# Surrogate-model predictions for known or invented materials (not first-principles results)

Within ML-HSE06 + SOC, the AlSb–Al0.0625Ga0.9375As0.0625Sb0.9375 heterointerface, (001) orientation, at the in-plane lattice constant of GaSb (remark: this method failed a lab check) is found to have an E_v(AlSb) - E_v(Al0.0625Ga0.9375As0.0625Sb0.9375) of -0.40 eV.
Cd3MnSe4 [Pmm2] was studied in ML-DFT-r2SCAN, where its K_0 equals 52 GPa.
Within ML-DFT-r2SCAN, Ti2SrO5 [Fd-3m] is found to have an isotopically pure average lattice thermal conductivity at 300 K (r2SCAN, BTE) of 2.40 W m⁻¹ K⁻¹.
Within ML-r²SCAN+rVV10, Ru2Zn3Ba3Rb2Cl24 [C2] is found to have a shear elastic modulus of 8.5 GPa.
Within ML-GW (G0W0 from r²SCAN), Au2CdO4 [I41/a] is found to have an estimated VBM–CBM gap of 2.78 eV.
YPdAl3 [C2/m] was studied in ML-DFT-r2SCAN, where its Drude plasma frequency equals 4.08 eV.
Within ML-r²SCAN+rVV10 with HSE06 band edges, a gallium-on-sulfur antisite (GaS) in AlGaMgS4 [Pnma] (in the growth regime where the defect forms most readily) (remark: further charges may be stable) is found to have an energy of defect formation with the Fermi level at the gap centre of 2.92 eV.
Within ML-DFT-r2SCAN, Lu2SiO5 [P63] is found to have a mean linear CTE at 300 K of 5.8 ×10⁻⁶ K⁻¹.
Within ML-DFT-r2SCAN, RuPt on amorphous HfO2 (remark: a learned potential made the glass; this method failed a lab check) is found to have an effective work function (EWF) of 4.81 eV.
Within ML-DFT-r2SCAN, Y4MgZnRhAu4 [P4mm] is found to have a heat of formation of -0.78 eV/atom.
KTa0.5Sb0.5O3/Ba0.5Sr0.5TiO3 on Y0.5Bi0.5Sc0.25Lu0.75O3(001) was studied in an ML model of a dielectric-dependent hybrid + SOC (remark: this method failed a lab check), where its E_v(KTa0.5Sb0.5O3) - E_v(Ba0.5Sr0.5TiO3) equals -0.69 eV.
Within ML-DFT-r2SCAN, Ag4Zn2In [R-3m] is found to have a Drude plasma frequency of 7.55 eV.